ML-DD-RSH-CAM predicts that the Ag self-interstitial in AgSrAs (P6₃/mmc, no. 194) (remark: further charges may be stable) has a trap level Et − Ev (+/0) of 0.42 eV.